## AgB<sub>2</sub>AsTe<sub>2</sub> (Cc)
ML-HSE06+D3 results
estimated band gap: 1.1 eV

## Ti<sub>3</sub>Se<sub>2</sub>BrCl<sub>11</sub> (P-4m2), (110) face, from the bulk band edges
ML-r2SCAN+U results
ionization energy: 6.9 eV

## ordered HfGe<sub>1.5</sub>Si<sub>0.5</sub> (C222<sub>1</sub>)
ML-r²SCAN results
phonon-limited resistivity at 300 K: 15 μΩ cm

## La(001) bonded to Sr<sub>2</sub>TiO<sub>4</sub>(001)
ML-r2SCAN+rVV10 results
remark: this method failed a lab check
work of separation: 1.4 J/m²